crystal  symmetry  theory  result
tetragonal Ca4Cu2Bi2YS2  I4/mmm  ML-r2SCAN+rVV10  mean linear CTE at 300 K 16 ×10⁻⁶ K⁻¹
monoclinic Sr3GeO5  P2_1  ML-r2SCAN, quasi-harmonic to first order  r2SCAN-calculated average linear thermal expansivity at T = 300 K 12 ×10⁻⁶ K⁻¹